PtCu3O5 in P6_3/mmc was studied in ML-r2SCAN, where its estimated band gap Eg equals 0.0 eV.
Ca3FeGe5Rh in C2/m was studied in ML-r2SCAN, where its estimated band gap Eg equals 0.0 eV.
Within ML-r2SCAN, La3O4 in R-3m is found to have an estimated band gap Eg of 0.0 eV.
LaOsSn2 in I4/mmm was studied in ML-r2SCAN, where its estimated band gap Eg equals 0.0 eV.
Al8Mn4Ca in I4/mmm was studied in ML-r2SCAN, where its estimated band gap Eg equals 0.0 eV.
NbCuO4 in Imma was studied in ML-PBEsol, where its estimated band gap Eg equals 0.2 eV.
AlZn2BaN3 in P6_3mc was studied in ML-r2SCAN+rVV10, where its estimated band gap Eg equals 1.1 eV.
Within ML-r2SCAN, CoScB in Pnma is found to have an estimated band gap Eg of 0.0 eV.